Compound & Symmetry & Case & Theory & Remark & Result \\
\hline
film of trigonal Sb2Te (0001) on tetragonal Ga2AsP (112) [zincblende (110)] & - & - & ML-r²SCAN+rVV10 with HSE06 band edges & this method failed a lab check & n-type barrier height 1.17 eV \\
trigonal Mn7Zn2Ni14Pd8S29 & P-3m1, No. 164 & - & ML-DFT-r2SCAN & without LO-TO splitting & highest optical phonon frequency at Γ 398 1/cm \\
monoclinic Pd8Ge2Te & C2/m, No. 12 & (100) surface & ML-DFT-r2SCAN & - & work function φ 4.69 eV \\
SrVO2(SeO4)·H2O & P21/c & (10-2) surface & ML-DFT-r2SCAN & - & ionisation energy 5.60 eV \\
monoclinic barium tungstate (BaWO4) & P21/c, No. 14 & H interstitial defect (H_i) & ML-DD-RSH-CAM & further charges may be stable & (0/+1) defect level above the top of the valence band 4.81 eV \\
VPSe4 homobilayer & - & - & ML-r²SCAN+rVV10 & this method failed a lab check & reversible work of separation per unit interface area 0.268 J m-2 \\
triclinic K4ZnMnV4O14 & P-1, No. 2 & - & ML-r²SCAN+U+rVV10 & - & electron effective mass m* 13.2 mₑ \\
orthorhombic CaMn2PN & Cmcm, No. 63 & Li substituting for Ca (Li_Ca) & an ML model of the study of a defect (r²SCAN, against HSE06's band edges) & further charges may be stable & defect formation energy for a midgap Fermi level, minimized over the allowed atomic chemical potentials 0.79 eV \\